formula & symmetry & functional & largest atomic moment [μB] \\
\hline
TiRu2O5 & P21 & ML-r²SCAN & 0.6 \\